PtSi on 4H-SiC(0001) by ML-r²SCAN with HSE06 band edges (remark: this method failed a lab check) => n-type SBH 1.83 eV
LaIr5 on CdZnTe2(001) by ML-r²SCAN with HSE06 band edges (remark: this method failed a lab check) => n-type SBH 0.42 eV
GaN (000-1) covered by RhSi by ML-r²SCAN with HSE06 band edges (remark: this method failed a lab check) => n-type SBH 0.52 eV
Si (111) covered by Fe3Si, with Zn segregation by ML-r²SCAN with HSE06 band edges (remark: this method failed a lab check) => n-type SBH 0.48 eV